- AgBi₂InS₅ (131) in Cmc2₁: ML-DFT (r2SCAN) surface energy γ 0.38 J/m^2
- K₂Sc₂CeS₆ in C2/m: ML-DFT (r2SCAN) mh 1.41 m_e
- antimony-tellurium-selenium-sulfur glass (25 at.% Sb, 33 at.% Te, 10 at.% Se and 32 at.% S): ML-r2SCAN+rVV10 (remark: a learned potential made the glass) density 4.87 g/cc
- GaVO4 in Cmcm, Mo on V's site: ML-DD-RSH-CAM (remark: further charges may be stable) trap level Et − Ev (+/0) 4.70 eV